Rough figures, taken from calculations and perturbed at random

{"compound": "4H-SiC", "space_group": "P63mc", "system": "one S atom in place of a host C atom with a single P atom replacing Si as its nearest neighbour", "method": "approximate HSE06", "binding energy of the pair in charge state +1 [eV]": 1.29}
{"compound": "HfZrO4", "space_group": "Pc", "system": "Al-on-Hf substitution paired with the Ti-on-Hf substitution at nearest-neighbour distance, an ordered alloy", "method": "approximate HSE06", "remark": "Al_Hf–Ti_Hf can rearrange into a lower defect", "binding energy (positive if they attract) (Al_Hf(0) + Ti_Hf(0) → Al_Hf–Ti_Hf(0)) [eV]": -0.43}
{"compound": "Al2O3", "space_group": "C2/m", "system": "interstitially diffusing Mg in charge state +2, θ-phase", "method": "approximate r2SCAN", "migration barrier (along [0 1 0]) [eV]": 0.29}
{"compound": "silicon", "system": "Sn on Si's site next to interstitial Na", "method": "approximate HSE06", "E_B (neutral) [eV]": -0.31}
{"compound": "wurtzite GaN", "system": "carbon atom occupying a nitrogen site beside an arsenic atom occupying a nitrogen site", "method": "approximate HSE06", "transition level above valence band (+2/+1) [eV]": 0.25}
{"compound": "monoclinic HfO2", "system": "Mg on Hf's site next to interstitial Cu", "method": "approximate HSE06", "binding energy associated with Mg_Hf(-1) + Cu_i(+2) → Mg_Hf–Cu_i(+1) [eV]": 2.32}
{"compound": "AlN", "system": "Y substituting Al and migrating via a Al vacancy, q = -3, wurtzite", "method": "approximate r2SCAN", "energy barrier for diffusion (excluding formation) (within the (0 0 1) plane) [eV]": 3.11}
{"compound": "monoclinic ZrO2", "system": "nearest-neighbour pair of the F_i defect and F occupying one O site", "method": "approximate HSE06", "remark": "F_O–F_i can rearrange into a lower defect", "thermodynamic +1/0 level above the valence band [eV]": 0.57}
{"compound": "rutile SnO2", "system": "Ga_Sn-V_O complex", "method": "approximate HSE06", "remark": "at or just beyond a band edge in HSE06", "transition level above valence band (+1/0) [eV]": 2.58}